Estimates, from a fitted model

# ML-estimated bulk modulus [GPa]; ML-estimated formation enthalpy [eV/atom]; ML-estimated coefficient of linear thermal expansion [10⁻⁶ K⁻¹]
ClInO 37.2 -1.7 16
As2Pt3 (P4/m) 179 -0.35 11
Ti0.8Yb0.2 77 -0.01 10
As$_{2}$Fe$_{5}$O$_{12}$Si 117 -1.8 9
titanium nitride (Ti$_{4}$N$_{3}$) 236 -1.7 8
SiTiVZr 132 -0.60 8
calcium europium rhodium germanide (Ca$_{0.05}$Eu$_{0.95}$RhGe$_{3}$) 81 -0.68 13
strontium rhenium hydride (SrReH$_{9}$) 26.5 -0.22 25
Ba$_{2}$CaCu$_{2}$O$_{8}$Y$_{2}$ 112 -2.8 12
intermetallic TaRu$_{2}$ 285 -0.21 7.5
cubic sodium titanium oxide (NaTi$_{7}$O$_{12}$) (Im$\bar{3}$, no. 204) 181 -3.2 11
orthorhombic lanthanum iron oxide (La$_{3}$FeO$_{6}$) (Cmc2$_{1}$, no. 36) 124 -3.3 9
Li0.03Pd0.97Sb3Zr5 120 -0.9 11
intermetallic InNi$_{2.1}$Pt$_{0.9}$ 171 -0.25 13
intermetallic BeBi 53 0.14 13
lutetium iridium sulfide (Lu$_{2}$Ir$_{2}$S$_{7}$) 105 -1.3 8
sodium indium tin oxide (Na$_{0.95}$In$_{0.96}$Sn$_{1.05}$O$_{4}$) 134 -2.0 11
intermetallic AlFeCoAg 137 -0.10 14
Br$_{2}$O$_{6}$Sr 31.9 -0.8 34
Ni2W3N 372 -0.18 7.4
rubidium copper bromide (RbCuBr$_{3}$) 15.2 -1.1 31
Zr$_{3}$C$_{0.1}$Si$_{0.9}$O$_{8}$ 214 -3.6 6.6
iron cadmium nitride (Fe$_{5.98}$Cd$_{0.02}$N$_{5.4}$) 195 -0.21 9
Tb3Co7P4 149 -0.9 11
sodium aluminum titanium selenide (NaAlTiSe$_{4}$) 21.9 -1.2 18
sodium copper oxide (Na$_{2}$CuO$_{2}$) 64 -1.4 21
monoclinic ordered Ge$_{0.5}$Sn$_{0.5}$S$_{3}$ (C2/m, no. 12) 19.3 -0.38 16
FeRuP 221 -0.49 10
orthorhombic Al$_{0.31}$Ga$_{0.69}$PO$_{4}$ (C222$_{1}$, no. 20) 24.5 -2.6 16
PTe$_{3}$ 15.7 0.07 19
BiFS 47.4 -1.3 19
Al2Fe0.56Cu0.44O4 200 -2.8 6.4